# Machine-learning estimates for known or invented materials

Crystal	Space group	System	Method	Remark	Result
sphalerite ZnTe	-	Li-for-Zn substitution, in the growth that favours it most	ML-r²SCAN+rVV10 with HSE06 band edges	further charges may be stable	formation energy ΔE$_{f}$ with the Fermi level at the center of the bandgap -0.2 eV
LiAsSe$_{2}$	Cc	F-for-Se substitution, in the growth that favours it most	ML-r²SCAN with HSE06 band edges	further charges may be stable	formation energy ΔE$_{f}$ with the Fermi level at the center of the bandgap 1.3 eV
orthorhombic Sc$_{2}$W$_{3}$O$_{12}$	-	Mg-for-Sc substitution, in the growth that favours it most	ML-r²SCAN with HSE06 band edges	further charges may be stable	formation energy ΔE$_{f}$ with the Fermi level at the center of the bandgap 0.6 eV
Ruddlesden–Popper Ba$_{3}$Zr$_{2}$O$_{7}$	-	antisite Zr on the Ba sublattice, in the growth that favours it most	ML-r²SCAN with HSE06 band edges	further charges may be stable	formation energy ΔE$_{f}$ with the Fermi level at the center of the bandgap -0.6 eV
BeCl$_{2}$	Ibam	Al-for-Be substitution, in the growth that favours it most	ML-r²SCAN+rVV10 with HSE06 band edges	further charges may be stable	formation energy ΔE$_{f}$ with the Fermi level at the center of the bandgap 1.3 eV
In$_{2}$Te$_{4}$Se$_{15}$S$_{2}$	I4$_{1}$md	interstitial H	an ML model of the study of a defect (r²SCAN+rVV10, against HSE06's band edges)	further charges may be stable	energy of formation of the defect with the Fermi energy at the gap centre, in the growth limit that favours it 1.1 eV
B3 MgTe	-	Cu-for-Mg substitution, in the growth that favours it most	ML-r²SCAN+rVV10 with HSE06 band edges	further charges may be stable	formation energy ΔE$_{f}$ with the Fermi level at the center of the bandgap 0.3 eV
KCuSe$_{4}$	P2$_{1}$2$_{1}$2$_{1}$	interstitial F	an ML model of the study of a defect (r²SCAN, against HSE06's band edges)	further charges may be stable	energy of formation of the defect with the Fermi energy at the gap centre, in the growth limit that favours it 1.0 eV
BeGa$_{2}$SiN$_{4}$	I$\bar{4}$	vacancy on the N sublattice, in the growth that favours it most	ML-r²SCAN with HSE06 band edges	further charges may be stable	formation energy ΔE$_{f}$ with the Fermi level at the center of the bandgap 2.3 eV
YSc$_{3}$Se$_{6}$	P2$_{1}$/m	Pm-for-Y substitution, in the growth that favours it most	ML-r²SCAN with HSE06 band edges	further charges may be stable	formation energy ΔE$_{f}$ with the Fermi level at the center of the bandgap 0.0 eV
Cu2ZnGeS4	Pmn21	Er on Cu's site, in the growth that favours it most	ML-r²SCAN with HSE06 band edges	further charges may be stable	formation energy ΔE$_{f}$ with the Fermi level at the center of the bandgap 3.1 eV
CdAl$_{2}$Te$_{4}$	I$\bar{4}$	Ag-for-Al substitution, in the growth that favours it most	ML-r²SCAN+rVV10 with HSE06 band edges	further charges may be stable	formation energy ΔE$_{f}$ with the Fermi level at the center of the bandgap 0.8 eV
gamma-TaON	-	P-for-N substitution, in the growth that favours it most	ML-r²SCAN with HSE06 band edges	further charges may be stable	formation energy ΔE$_{f}$ with the Fermi level at the center of the bandgap 2.0 eV
NaBi(CO$_{3}$)$_{2}$	C2/c	P-for-C substitution, in the growth that favours it most	ML-r²SCAN with HSE06 band edges	further charges may be stable	formation energy ΔE$_{f}$ with the Fermi level at the center of the bandgap 1.1 eV
ordered Hg$_{0.5}$Cd$_{0.5}$Te	P3m1	Ba-for-Hg substitution, in the growth that favours it most	ML-r²SCAN+rVV10 with HSE06 band edges	further charges may be stable	formation energy ΔE$_{f}$ with the Fermi level at the center of the bandgap 1.5 eV
AlMnLa$_3$Se$_7$	#173	In on the Al site, under the most favorable growth conditions for the defect	ML-r²SCAN+rVV10 with HSE06 band edges	further charges may be stable	formation energy ΔE$_{f}$ with the Fermi level at the center of the bandgap 0.1 eV
LiLuS$_{2}$	R$\bar{3}$m	Pr-for-Lu substitution	an ML model of the study of a defect (r²SCAN+rVV10, against HSE06's band edges, with one trapped carrier's self-interaction removed)	further charges may be stable	energy of formation of the defect with the Fermi energy at the gap centre, in the growth limit that favours it 0.4 eV
BiIn$_{2}$GaTe$_{6}$	P2$_{1}$/m	vacancy on the In sublattice, in the growth that favours it most	ML-r²SCAN+rVV10 with HSE06 band edges	further charges may be stable	formation energy ΔE$_{f}$ with the Fermi level at the center of the bandgap 0.9 eV
Pd$_{2}$Te$_{3}$O$_{8}$	C2/c	vacancy on the O sublattice, in the growth that favours it most	ML-r²SCAN with HSE06 band edges	further charges may be stable	formation energy ΔE$_{f}$ with the Fermi level at the center of the bandgap 1.5 eV
Er$_{3}$CuSnS$_{7}$	P6$_{3}$	Ni-for-Cu substitution, in the growth that favours it most	ML-r²SCAN with HSE06 band edges	further charges may be stable	formation energy ΔE$_{f}$ with the Fermi level at the center of the bandgap 0.7 eV
TbCuO$_{2}$	P6$_{3}$/mmc	O self-interstitial, in the growth that favours it most	ML-r²SCAN with HSE06 band edges	further charges may be stable	formation energy ΔE$_{f}$ with the Fermi level at the center of the bandgap 0.6 eV
Li2Si3O7	C2	interstitial O, in the growth that favours it most	ML-r²SCAN with HSE06 band edges	further charges may be stable	formation energy ΔE$_{f}$ with the Fermi level at the center of the bandgap 2.2 eV
HoPS$_{4}$	I4$_{1}$/acd	vacancy on the Ho sublattice, in the growth that favours it most	ML-r²SCAN with HSE06 band edges	further charges may be stable	formation energy ΔE$_{f}$ with the Fermi level at the center of the bandgap 1.2 eV
Ba$_{2}$In$_{5}$P$_{5}$	Pnma	N-for-P substitution, in the growth that favours it most	ML-r²SCAN+rVV10 with HSE06 band edges	further charges may be stable	formation energy ΔE$_{f}$ with the Fermi level at the center of the bandgap 1.8 eV
Rb$_{3}$La$_{2}$PuO$_{6}$	C2/m	vacancy on the La sublattice, in the growth that favours it most	ML-r²SCAN with HSE06 band edges	further charges may be stable	formation energy ΔE$_{f}$ with the Fermi level at the center of the bandgap 0.4 eV
MgB$_{2}$C$_{2}$	I4/mcm	antisite B on the C sublattice, in the growth that favours it most	ML-r²SCAN with HSE06 band edges	further charges may be stable	formation energy ΔE$_{f}$ with the Fermi level at the center of the bandgap 1.9 eV
ordered In$_{0.875}$Al$_{0.125}$P	F$\bar{4}$3m	antisite Al on the In sublattice, in the growth that favours it most	ML-r²SCAN with HSE06 band edges	further charges may be stable	formation energy ΔE$_{f}$ with the Fermi level at the center of the bandgap 0.0 eV
ordered Hg$_{0.5}$Zn$_{0.5}$S	Pmn2$_{1}$	Li-for-Hg substitution, in the growth that favours it most	ML-r²SCAN with HSE06 band edges	further charges may be stable	formation energy ΔE$_{f}$ with the Fermi level at the center of the bandgap 0.0 eV
In(SeO$_{3}$)(OH)	P$\bar{1}$	F-for-O substitution, in the growth that favours it most	ML-r²SCAN with HSE06 band edges	further charges may be stable	formation energy ΔE$_{f}$ with the Fermi level at the center of the bandgap 0.8 eV
BaSr2AlO4F	I4/mcm	Tb on Ba's site, in the growth that favours it most	ML-r²SCAN with HSE06 band edges	further charges may be stable	formation energy ΔE$_{f}$ with the Fermi level at the center of the bandgap 0.7 eV
Sr3In3As5	R-3c	Sr vacancy, in the growth that favours it most	ML-r²SCAN+rVV10 with HSE06 band edges	further charges may be stable	formation energy ΔE$_{f}$ with the Fermi level at the center of the bandgap 1.1 eV
YBiIr2O6	Pmn21	interstitial Mn	an ML model of the study of a defect (r²SCAN, against HSE06's band edges, with one trapped carrier's self-interaction removed)	further charges may be stable	energy of formation of the defect with the Fermi energy at the gap centre, in the growth limit that favours it 4.5 eV